# Machine-learning estimates for real and hypothetical materials

ML-RPBE run on Ag2ZnGeTe3S (Cm), (010) surface finished: H adsorption energy (RPBE) = 0.73 eV
ML-RPBE run on Pd6CuZn2(301) surface (P4_2/mnm, no. 136) finished: *CH3 adsorption energy ΔE from RPBE = 0.98 eV
an ML model of the study of adsorption in HSE06+D4 (starting from r²SCAN's structures) run on Sb2BGe2 (P-3m1), (0001) surface finished: ΔE_ads(CO) at the HSE06-D4 level = -0.16 eV
ML-RPBE run on ZrRh2Ga2(131) surface (Cmmm, no. 65) finished: *OH adsorption energy ΔE from RPBE = -1.02 eV
ML-RPBE run on Ca2Cu7Al(101) surface (P-4m2, no. 115) finished: *CH3 adsorption energy ΔE from RPBE = 0.65 eV
ML-DFT (r2SCAN) run on Hf4Pb2O(100) surface (C2/m, no. 12) finished: ΔE_NH3* (r2SCAN) = -1.18 eV
an ML model of the study of adsorption in HSE06+D4 (starting from r²SCAN's structures) run on GaHf2O4(010) surface (Pc, no. 7) finished: ΔE_ads(H2O) at the HSE06-D4 level = -1.16 eV
ML-RPBE run on Bi10Te3S24(100) surface (C2, no. 5) finished: *HCOO adsorption energy ΔE from RPBE = -0.04 eV
an ML model of the study of adsorption in HSE06+D4 (starting from r²SCAN's structures) run on KInTe2(110) surface (I-42d, no. 122) finished: H* adsorption energy ΔE_ads (hybrid DFT, HSE06+D4) = 0.86 eV
ML-RPBE run on Sc2Fe21B6 (Fm-3m), (210) surface finished: *COOH adsorption energy ΔE from RPBE = -1.57 eV
ML-DFT (r2SCAN) run on Zn3SrTe4(100) surface (P-43m, no. 215) finished: r²SCAN adsorption energy of S = 0.17 eV
ML-RPBE run on CaY3Hf12CO5(301) surface (I-4, no. 82) finished: N adsorption energy (RPBE) = -3.11 eV
ML-RPBE run on Ti2Ni5Rh(041) surface (Pbam, no. 55) finished: N adsorption energy (RPBE) = -0.37 eV
ML-DFT (r2SCAN) run on KTi5O8(20-1) surface (C2/m, no. 12) finished: r²SCAN adsorption energy of H = -0.21 eV
an ML model of the study of adsorption in HSE06 (starting from r²SCAN's structures) run on AlV2Co9AsIr (P63/mmc), (10-10) surface finished: energy of adsorption of CO from the Heyd–Scuseria–Ernzerhof (HSE06) functional = -1.99 eV
ML-BEEF-vdW, on RPBE's structures run on D022 TaGa3(112) surface finished: BEEF-vdW oxygen adsorption energy E_ads = -1.04 eV